A fitted model's guesses (not first-principles results):

- Ac5Mg2AlSi2N10 (space group No. 11), point defect v_Si: ML-HSE06 hybrid DFT (remark: further charges may be stable) (-1/0) defect level above the top of the valence band 1.7 eV
- Ho6SeO12 (space group No. 148), (21-31) surface plane: ML-r2SCAN meta-GGA specific surface energy 1.1 J m-2
- amorphous AgTeSeS (atomic ratio Ag:Te:Se:S = 19:37:31:13): ML-r2SCAN with HSE06's shift (remark: a learned potential made the glass; this method failed a lab check) estimated Tauc gap energy ET 0.5 eV
- In0.4375Ga0.5625As0.25P0.75/In0.3125Al0.5625Ga0.125As, (001) orientation, at the in-plane lattice constant of In0.25Ga0.75As: ML-HSE06 + spin-orbit coupling (remark: this method failed a lab check) valence band step from In0.3125Al0.5625Ga0.125As to In0.4375Ga0.5625As0.25P0.75 0.0 eV
- amorphous Zn52O36Si12 oxide: ML-r2SCAN meta-GGA (remark: a learned potential made the glass) static k value 10
- NpCoSiH2 (space group No. 194), (11-24) surface plane: ML-GGA-PBEsol specific surface energy 1.7 J m-2
- VPt2 (space group No. 71), interchange of one Pt atom and one V atom, charge: 0: ML-r2SCAN meta-GGA total energy change on exchanging the positions of two nearby atoms 1.4 eV
- Ag0.5K0.5NbO3/BiSc0.75Al0.25O3, (001) orientation, at the in-plane lattice constant of Sr0.5Pb0.5TiO3: an ML model of a dielectric-dependent hybrid + spin-orbit coupling (remark: this method failed a lab check) valence band step from BiAl0.25Sc0.75O3 to K0.5Ag0.5NbO3 -0.5 eV
- amorphous Ti63La25Bi7Pb5 oxide: ML-r2SCAN meta-GGA (remark: a learned potential made the glass) static k value 28
- amorphous NiZrAlFe (atomic ratio Ni:Zr:Al:Fe = 72:14:7:7): ML-r2SCAN meta-GGA (remark: a learned potential made the glass) energy of formation from the elements -0.2 eV per atom
- Tl2Li4Co2O5 (space group No. 136): ML-r2SCAN+U (remark: without LO-TO splitting) highest phonon wavenumber at q = 0 (without LO–TO splitting) 712 cm^-1
- MgIrCu (space group No. 62), (101) surface plane: an ML model of the study of adsorption in HSE06+D4 (starting from r2SCAN's structures) E_ads(H) from HSE06+D4 -0.8 eV